{"formula": "orthorhombic Sr2In2Se5", "sg": "Ima2, no. 46", "xc": "ML-r2SCAN", "frequency of the most intense IR-active phonon [cm-1]": 147}
{"formula": "Na3Li3Ta10S3O25", "sg": "R-3", "xc": "ML-r2SCAN", "frequency of the most intense IR-active phonon [cm-1]": 465}
{"formula": "cubic Li4Al3Si3O12F", "sg": "P-43n, no. 218", "xc": "ML-r2SCAN", "frequency of the most intense IR-active phonon [cm-1]": 970}
{"formula": "monoclinic YAs3S6", "sg": "P21/m, no. 11", "xc": "ML-r2SCAN+rVV10 and r2SCAN", "frequency of the most intense IR-active phonon [cm-1]": 174}
{"formula": "triclinic LiMoO2(PO4)", "sg": "P-1, no. 2", "xc": "ML-r2SCAN", "frequency of the most intense IR-active phonon [cm-1]": 932}
{"formula": "orthorhombic silver thioarsenate", "sg": "Pmn21, no. 31", "xc": "ML-r2SCAN", "frequency of the most intense IR-active phonon [cm-1]": 360}
{"formula": "cubic trisodium phosphate", "sg": "P213, no. 198", "xc": "ML-r2SCAN", "frequency of the most intense IR-active phonon [cm-1]": 1079}
{"formula": "monoclinic CsLi2Ga2(BO3)3", "sg": "P2/c, no. 13", "xc": "ML-r2SCAN", "frequency of the most intense IR-active phonon [cm-1]": 1289}
{"formula": "orthorhombic RbTlThCl6", "sg": "C2221, no. 20", "xc": "ML-r2SCAN+rVV10 and r2SCAN", "frequency of the most intense IR-active phonon [cm-1]": 228}
{"formula": "cubic magnesium phosphide", "xc": "ML-r2SCAN", "frequency of the most intense IR-active phonon [cm-1]": 326}
{"formula": "LaSeF", "sg": "Pnma", "xc": "ML-r2SCAN", "frequency of the most intense IR-active phonon [cm-1]": 204}
{"formula": "monoclinic ZnSi3ON4", "sg": "Cc, no. 9", "xc": "ML-r2SCAN", "frequency of the most intense IR-active phonon [cm-1]": 905}